Values estimated by a neural network (not first-principles results):

Calculations on TlSr2SbSe4 (C2/m) with ML-DFT (r2SCAN) yield a static permittivity of 47.5.

With ML-r²SCANh, we obtain for Th3RuO8 (Aea2) a static permittivity of 22.7.

Calculations on LaGaAs2 (Cmc2_1) with ML-DFT (r2SCAN) yield a static permittivity of 25.4.

Calculations on KNaSmYZn2Te6 (P2/c) with ML-r²SCAN and r²SCAN+rVV10 yield a static permittivity of 12.5.